Learned estimates of DFT results for possibly hypothetical materials (not first-principles results)

ML-DFT-r2SCAN predicts that BP2Ru8Au16 (I4/mmm, tetragonal) has a reflectance at a wavelength of 650 nm of 62.7 %. ML-DFT-r2SCAN predicts that La11Pd4Sb9 (Cmmm, orthorhombic) has an ωp,min of 0.77 eV.